Estimated by a model fitted to DFT

{"formula": "film of Pt2Si (112) [I4/mmm] on K2O (110) [Fm-3m]", "xc": "ML-predicted r²SCAN+rVV10", "remark": "this method failed a lab check: work of separation", "work of separation [J/m²]": 1.51}
{"formula": "V(110) on TiSi(110) (FeB structure)", "xc": "ML-predicted r²SCAN+rVV10", "remark": "this method has passed no lab check, and failed one on pairs that react", "work of separation [J/m²]": 4.12}
{"formula": "film of YScO3 (100) [Pnma] on BeTe (110) [F-43m]", "xc": "ML-predicted r²SCAN+rVV10", "work of separation [J/m²]": 1.71}
{"formula": "film of AgCuS (100) [Cmcm] on AgBr (111) [Fm-3m]", "xc": "ML-predicted r²SCAN+rVV10", "work of separation [J/m²]": 0.55}
{"formula": "film of TiPtSn (100) [F-43m] on PbBrF (001) [P4/nmm]", "xc": "ML-predicted r²SCAN+rVV10", "work of separation [J/m²]": 0.85}
{"formula": "film of Ru7B3 (10-10) [P6_3mc] on In6S7 (001) [P2_1/m]", "xc": "ML-predicted r²SCAN+rVV10", "remark": "this method failed a lab check: work of separation", "work of separation [J/m²]": 2.11}
{"formula": "film of Hf (0001) [P6_3/mmc] on Ni5Ge3 (110) [C2]", "xc": "ML-predicted r²SCAN+rVV10", "work of separation [J/m²]": 4.2}
{"formula": "film of Sr3V2O8 (01-12) [R-3m] on BeAl2O4 (100) [Pnma]", "xc": "ML-predicted r²SCAN+rVV10", "work of separation [J/m²]": 1.91}
{"formula": "Fm-3m Rb2Se(110) on Fm-3m LiBr(100)", "xc": "ML-predicted r²SCAN+rVV10", "work of separation [J/m²]": 0.37}
{"formula": "Pt3Sn(111) on Ca-ended CaTiO3(010) (orthorhombic perovskite structure)", "xc": "ML-predicted r²SCAN+rVV10", "remark": "this method failed a lab check: a work of adhesion's change between two substrates", "work of separation [J/m²]": 1.05}
{"formula": "film of Ge (110) [Fd-3m] on Gd2Ti2O7 (110) [Fd-3m]", "xc": "ML-predicted r²SCAN+rVV10", "work of separation [J/m²]": 0.75}
{"formula": "Cmcm V2B3(010) on Pm-3m SrTl(100)", "xc": "ML-predicted r²SCAN+rVV10", "work of separation [J/m²]": 2.44}
{"formula": "Pnma Nb2C(100) on R-3c Ti2O3(0001)", "xc": "ML-predicted r²SCAN+rVV10", "work of separation [J/m²]": 3.73}
{"formula": "Im-3m Li(110) on I-42d CuGaS2(110)", "xc": "ML-predicted r²SCAN+rVV10", "remark": "this method failed a lab check: work of separation", "work of separation [J/m²]": 1.62}
{"formula": "film of Te3SeO8 (001) [P-1] on BaTiO3 (11-20) [R3m]", "xc": "ML-predicted r²SCAN+rVV10", "work of separation [J/m²]": 0.5}
{"formula": "film of TlBiTe2 (01-12) [R-3m] on Ca4As2O (101) [I4/mmm]", "xc": "ML-predicted r²SCAN+rVV10", "work of separation [J/m²]": 0.87}
{"formula": "Fm-3m CaF2(111) on P3m1 CuScS2(11-20)", "xc": "ML-predicted r²SCAN+rVV10", "work of separation [J/m²]": 0.72}
{"formula": "Pm-3m CoAl(110) on Im-3m Li(111)", "xc": "ML-predicted r²SCAN+rVV10", "work of separation [J/m²]": 2.06}
{"formula": "film of Y2C3 (110) [I-43d] on PbTiO3 (100) [Pm-3m]", "xc": "ML-predicted r²SCAN+rVV10", "remark": "this method failed a lab check: work of separation", "work of separation [J/m²]": 2.99}
{"formula": "film of Pb (100) [Fm-3m] on MoO2 (001) [P4_2/mnm]", "xc": "ML-predicted r²SCAN+rVV10", "work of separation [J/m²]": 1.11}
{"formula": "film of Ti (10-10) [P6_3/mmc] on SrZnF4 (001) [I4_1/a]", "xc": "ML-predicted r²SCAN+rVV10", "remark": "this method failed a lab check: work of separation", "work of separation [J/m²]": 1.71}
{"formula": "film of Zr (0001) [P6_3/mmc] on PbO (100) [Pbcm]", "xc": "ML-predicted r²SCAN+rVV10", "remark": "this method failed a lab check: work of separation", "work of separation [J/m²]": 1.17}
{"formula": "I4/mmm TaNi2(110) on F-43m AlP(111)A", "xc": "ML-predicted r²SCAN+rVV10", "remark": "this method failed a lab check: work of separation", "work of separation [J/m²]": 3.09}
{"formula": "film of TaRu (110) [P4/mmm] on SiC2N4 (100) [Pn-3m]", "xc": "ML-predicted r²SCAN+rVV10", "remark": "this method failed a lab check: work of separation", "work of separation [J/m²]": 1.65}
{"formula": "film of Ti2Se (010) [Pnnm] on VN (100) [Fm-3m]", "xc": "ML-predicted r²SCAN+rVV10", "work of separation [J/m²]": 2.24}
{"formula": "SrF2 (110)–Y (0001) interface", "xc": "ML-predicted r²SCAN+rVV10", "remark": "this method failed a lab check: a work of adhesion's change between two substrates", "work of separation [J/m²]": 0.82}
{"formula": "film of HoRh (110) [Pm-3m] on Ta2Te3 (20-1) [C2/m]", "xc": "ML-predicted r²SCAN+rVV10", "work of separation [J/m²]": 1.42}
{"formula": "film of Ni3Sn4 (001) [C2/m] on Sr2SnS4 (010) [Ama2]", "xc": "ML-predicted r²SCAN+rVV10", "remark": "this method failed a lab check: work of separation", "work of separation [J/m²]": 0.6}
{"formula": "I4/m CsAgO(110) on P-3m1 SnS2(0001)", "xc": "ML-predicted r²SCAN+rVV10", "work of separation [J/m²]": 0.37}
{"formula": "film of WSi2 (110) [I4/mmm] on Ir2P (100) [Fm-3m]", "xc": "ML-predicted r²SCAN+rVV10", "work of separation [J/m²]": 5.24}
{"formula": "film of PtTe (0001) [R-3m] on AuZn (110) [Pm-3m]", "xc": "ML-predicted r²SCAN+rVV10", "work of separation [J/m²]": 0.97}
{"formula": "C2/m CuAl(10-1) on P63/mmc VP(10-10)", "xc": "ML-predicted r²SCAN+rVV10", "work of separation [J/m²]": 2.13}